Every entry in this file is a machine-learned estimate of what the listed functional would return, not a calculated or measured result. Some random noise has been added.

[ML-predicted r2SCAN] The interfacial segregation energy (energy at the preferred interface site, taking the semiconductor interior as zero) for Cr3Ge (A15) on SiGe(001) with the In_Si substitutional defect at the interface (remark: an idealized interface) is about -1.12 eV.
The entry for the Ir(001)/zabuyelite-type Li2CO3(001) interface with C at 1/2 monolayer coverage (remark: this method failed a lab check: a work of adhesion's change between two substrates) records the ML-predicted r2SCAN+rVV10 relaxed adhesion energy (work per area to split the interface, minimized over which surface keeps the impurity) as about 0.70 J/m2.
For Au at an interstitial site attached to a cluster of three Se substituted next to a vacancy in silicon, we find the ML-predicted HSE06 interstitial binding energy (relative to the existing neutral cluster and a distant neutral interstitial, positive if bound) to be 2.9 eV.
The capture energy (drop in energy on adding one neutral interstitial to the neutral cluster) that ML-predicted HSE06 assigns to the defect in Si made by adding the Zn_i defect to a vacancy decorated with two B on adjacent substitutional sites is 4.3 eV.
Evaluating the relaxed separation energy per unit area for a film of Fe(110) on TiN(001) (rock salt structure) with an amount of Si equivalent to 1/3 ML at the interface (remark: this method has passed no lab check, and failed one on pairs that react) with ML-predicted r2SCAN+rVV10 gives 2.1 J/m2.
[ML-predicted r2SCAN+rVV10] The separation energy per unit area (after relaxation, impurity kept on the side that minimizes the energy) for the Sn(100)-on-Mo2N(100) (anti-anatase structure) interface carrying Cl at 1/3 monolayer coverage (remark: this method has passed no lab check, and failed one on pairs that react) is about 1.06 J/m².
With ML-predicted HSE06, the interstitial-to-cluster binding energy for the Nb_i defect held at a dopant-vacancy complex of composition TeV in silicon (remark: all defects neutral) is 3.13 eV.
[ML-predicted HSE06] The association energy (energy released on pairing, with all species neutral) for the Sb-on-W substitution in the first coordination shell of the P-on-Se substitution in WSe2 (P63/mmc) is 0.5 eV.
Method: ML-predicted HSE06; property: pair binding energy; structure: a pair of adjacent defects in Si2N2O (Cmc21) comprising substitutional Bi on the O site and a vacancy left by a missing O atom (remark: all defects neutral); value: 2.4 eV.
This section concerns interstitial S attached to the CV complex in Ge (Fd-3m), whose capture energy (drop in energy on adding one neutral interstitial to the neutral cluster) in ML-predicted HSE06 is 3.8 eV.
Modelling a single H interstitial sitting between the TiSi film and the Ge(111) surface (remark: an idealized interface) with ML-predicted r2SCAN, one finds that the interfacial dopant segregation energy is about -1.4 eV.
